P2<sub>1</sub>3 RhSi(100) on top of P-3m1 CaMg<sub>2</sub>As<sub>2</sub>(0001)
functional: ML-r2SCAN+rVV10 with HSE06 band edges
remark: this method failed a lab check
electron injection barrier: 1.15 eV

V<sub>27</sub>NbS<sub>48</sub> (C2/m)
functional: ML-DFT (r2SCAN)
predicted band gap E<sub>g</sub>: 0.00 eV

FeHfB(1 0 1) (Pnma)
functional: ML-DFT (r2SCAN)
WF: 3.55 eV

Hf (P63/mmc), dilute Au solute
functional: ML-DFT (r2SCAN)
enthalpy of dissolution of the solute from its elemental form: -0.46 eV

Ni<sub>8</sub>In<sub>4</sub>YLa<sub>2</sub>Sr (P-6m2)
functional: ML-DFT (r2SCAN)
plasma energy: 3.67 eV

ScCa<sub>2</sub>Sb<sub>2</sub>F (P2<sub>1</sub>2<sub>1</sub>2<sub>1</sub>)
functional: ML-r2SCAN+rVV10
B<sub>0</sub>: 49.7 GPa

SrSi<sub>4</sub>O<sub>9</sub> (P-6c2)
functional: ML-DFT (r2SCAN)
static relative permittivity: 7.7

C<sub>6</sub>H<sub>8</sub>N<sub>4</sub>O<sub>2</sub>(1 1 -1) (P2<sub>1</sub>/c)
functional: ML-DFT (r2SCAN)
surface formation energy: 0.16 J/m2